Formula & Space group & Functional & Hole eff. mass (c direction) [mₑ] \\
\hline
S3 Sn1 Ti1 & Pnma & ML-r2SCAN+rVV10 & 1.17 \\
Ca3 Mo1 O9 Sc2 & Aem2 & ML-r²SCAN & 3.6 \\
F8 Hg1 Sr2 Tl2 & R$\bar{3}$m & ML-r2SCAN+rVV10 & 5.3 \\
RaMg2O4 & I41/a & ML-r²SCAN & 2.68 \\
K4La3BiSe8 & R-3m & ML-r2SCAN+rVV10 & 5.5 \\
ZnSiSe & Pca21 & ML-r²SCAN & 0.50 \\
Li1 Ni2 O6 Te1 & R3 & ML-r2SCAN+U & 7.0 \\
Bi2 Cl1 Nb1 O5 & Pca2$_1$ & ML-r²SCAN & 2.12 \\